Machine-learning estimates, not calculations

MgO (Fm-3m), Hf on Mg's site next to Li on Mg's site
functional: ML-estimated HSE06 hybrid DFT
remark: shallow levels aren't counted
(-1/0) charge transition level below the CBM: 0.37 eV